Surrogate-model predictions

surrogate r2SCAN run on InP (F-43m), Sr_In bound to a nearest-neighbour In vacancy in charge state -4, zinc-blende finished: migration energy = 2.01 eV
ML-HSE06 run on InGaAs2, Cr_i(0), ordered zinc-blende finished: migration barrier = 0.48 eV
ML-estimated r2SCAN run on SrTiO3, P_O with a neighbouring V_O [-1], tetragonal finished: migration enthalpy = 2.29 eV
ML-predicted r2SCAN run on Si (Fd-3m), Si-site Mg with an adjacent Si vacancy [0], diamond-cubic finished: migration barrier = 1.91 eV
ML-predicted r2SCAN run on bulk hexagonal BN, Se_N-V_N pair [+2] finished: migration barrier = 5.58 eV
surrogate r2SCAN run on ZrO2 (P21/c), interstitial Na carrying total charge +1, monoclinic finished: migration barrier = 2.33 eV
ML-predicted r2SCAN run on 4H-SiC, Re_Si bound to a nearest-neighbour Si vacancy in the +3 charge state finished: long-range migration barrier = 5.13 eV
surrogate r2SCAN run on La2O3 (P-3m1), interstitial Nb atom with charge +3, hexagonal finished: migration barrier = 1.77 eV
ML-predicted HSE06 run on Al2O3 (C2/m), +1 state of Te_O bound to a nearest-neighbour O vacancy, θ-phase finished: migration enthalpy = 3.65 eV
surrogate r2SCAN run on rock-salt TiC, substitutional S on the C sublattice diffusing with a C vacancy finished: activation energy for migration = 4.21 eV
ML-estimated r2SCAN run on TaC (Fm-3m), Br migration by the vacancy mechanism, rock-salt, on C's site, paired with a vacancy of C finished: diffusion barrier = 3.68 eV
ML-predicted HSE06 run on Y3Al5O12, vacancy-assisted As on O sites (with V_O) in the +3 charge state, garnet finished: hopping barrier for long-range diffusion = 1.96 eV
surrogate r2SCAN run on hafnon, HfSiO4, mobile interstitial Nb [+3] finished: migration barrier = 0.75 eV
ML-estimated r2SCAN run on BeO (P63mc), +3 state of As_int, wurtzite finished: kinetic barrier to long-range diffusion = 1.93 eV
ML-r2SCAN run on ZnSe (F-43m), S migration by the vacancy mechanism, zinc-blende, on Se's site, paired with a vacancy of Se, charge +1 finished: migration enthalpy = 1.89 eV
ML-HSE06 run on GaP (F-43m), Ag interstitial in charge state +2, zinc-blende finished: migration energy = 0.6 eV
ML-r2SCAN run on ZnTe (F-43m), As in interstitial configuration in charge state +1, zinc-blende finished: diffusion barrier = 0.49 eV
ML-estimated r2SCAN run on GaAs, Na_Ga + V_Ga complex [-5], zinc-blende finished: migration barrier = 2.15 eV
surrogate r2SCAN run on CdTe (F-43m), Cr migration by the interstitial mechanism, zinc-blende, charge 0 finished: migration enthalpy = 0.51 eV
ML-predicted r2SCAN run on hcp Co, Co-site P with an adjacent Co vacancy finished: migration energy = 0.86 eV
estimated HSE06 run on HfO2, Cd_Hf with a neighbouring V_Hf with charge -6, polar orthorhombic finished: migration barrier = 2.42 eV
ML-predicted r2SCAN run on ZnS, -2 state of Nb_Zn + V_Zn complex, zinc-blende finished: kinetic barrier to long-range diffusion = 1.55 eV
estimated r2SCAN run on TaN, Sn(Ta) diffusing via V(Ta), WC-type finished: diffusion barrier = 3.62 eV
surrogate r2SCAN run on AlAs, +2 state of interstitial Sn, zinc-blende finished: energy barrier for diffusion (excluding formation) = 1.41 eV